Machine-learning estimates for possibly hypothetical materials (not simulated directly).

monoclinic Rb6Pa2Ge4Te9S3 in C2/c, monoclinic by ML-r²SCAN with spin–orbit coupling → conduction-band spin splitting 0.0 meV
CaMg30BeO32 in P4/mmm by ML-r²SCAN with spin–orbit coupling → conduction-band spin splitting 0.0 meV
SrGa2O4 in Pnma by ML-r²SCAN with spin–orbit coupling → conduction-band spin splitting 0.0 meV
orthorhombic CuSnO3 (copper(II) stannate) in Ibca, orthorhombic by ML-r²SCAN with spin–orbit coupling → conduction-band spin splitting 0.0 meV
monoclinic K2(OH)Cl in P2_1/m, monoclinic by ML-r²SCAN with spin–orbit coupling → conduction-band spin splitting 0.0 meV
Rb(NH3)2Cl in C2/c by ML-r²SCAN with spin–orbit coupling → conduction-band spin splitting 0.0 meV
monoclinic Ba15H13As3O4 in P2_1, monoclinic by ML-r²SCAN with spin–orbit coupling → conduction-band spin splitting 0.2 meV
triclinic C12H17Nb3O7 in P-1, triclinic by ML-r²SCAN with spin–orbit coupling → conduction-band spin splitting 0.0 meV
cubic Ra2OsO6 in Fm-3m, cubic by ML-r²SCAN with spin–orbit coupling → conduction-band spin splitting 0.0 meV
tetragonal GeF4 (germanium(IV) fluoride) in I4/mmm, tetragonal by ML-r²SCAN with spin–orbit coupling → conduction-band spin splitting 0.0 meV
monoclinic CsSrPS4 in P2_1/m, monoclinic by ML-r²SCAN with spin–orbit coupling → conduction-band spin splitting 0.0 meV
tetragonal Sr2CaAsP in P4/mmm, tetragonal by ML-r²SCAN with spin–orbit coupling → conduction-band spin splitting 0.0 meV
orthorhombic CsVBrCl3 in Ama2, orthorhombic by ML-r²SCAN with spin–orbit coupling → conduction-band spin splitting 0.1 meV
tetragonal Ga2SeS2 in I4_1md, tetragonal by ML-r²SCAN with spin–orbit coupling → conduction-band spin splitting 0.2 meV
monoclinic HgCd2Se3 in Cc, monoclinic by ML-r²SCAN with spin–orbit coupling → conduction-band spin splitting 0.0 meV
triclinic Li2Ba2Pb7(V4O13)2(V2O7)2 in P-1, triclinic by ML-r²SCAN with spin–orbit coupling → conduction-band spin splitting 0.0 meV
triclinic C11H12I2As2OS2 in P-1, triclinic by ML-r²SCAN with spin–orbit coupling → conduction-band spin splitting 0.0 meV
monoclinic C2H7SrO8P in P2_1/c, monoclinic by ML-r²SCAN with spin–orbit coupling → conduction-band spin splitting 0.0 meV
orthorhombic Ag2MgSn2Cl8 in Pnn2, orthorhombic by ML-r²SCAN with spin–orbit coupling → conduction-band spin splitting 21.4 meV
triclinic C24H30Ag2Li2O6 in P-1, triclinic by ML-r²SCAN with spin–orbit coupling → conduction-band spin splitting 0.0 meV
tetragonal Cs5HF4 in I4/mmm, tetragonal by ML-r²SCAN with spin–orbit coupling → conduction-band spin splitting 0.0 meV
NHF6 in R3m by ML-r²SCAN with spin–orbit coupling → conduction-band spin splitting 0.0 meV
trigonal Ra3SrGd2Se9 in P-3m1, trigonal by ML-r²SCAN with spin–orbit coupling → conduction-band spin splitting 0.0 meV
cubic Cs3TaTe4 in I-43m, cubic by ML-r²SCAN with spin–orbit coupling → conduction-band spin splitting 0.1 meV
rhombohedral TeS2O6 in R3, rhombohedral by ML-r²SCAN with spin–orbit coupling → conduction-band spin splitting 118.9 meV
monoclinic La2HgSe2S2 in C2, monoclinic by ML-r²SCAN with spin–orbit coupling → conduction-band spin splitting 0.1 meV
orthorhombic HfHI3 in Ima2, orthorhombic by ML-r²SCAN with spin–orbit coupling → conduction-band spin splitting 12.5 meV
monoclinic TlAcGeSe4 in P2_1/m, monoclinic by ML-r²SCAN with spin–orbit coupling → conduction-band spin splitting 0.0 meV
cubic HgAl2S4 in Fd-3m, cubic by ML-r²SCAN with spin–orbit coupling → conduction-band spin splitting 0.0 meV
monoclinic KNaZnH4 in P2_1/m, monoclinic by ML-r²SCAN with spin–orbit coupling → conduction-band spin splitting 0.0 meV
monoclinic FeMgSe in P2_1/c, monoclinic by ML-r²SCAN with spin–orbit coupling → conduction-band spin splitting 0.0 meV
Hg2As2S6 in R-3 by ML-r²SCAN with spin–orbit coupling → conduction-band spin splitting 0.0 meV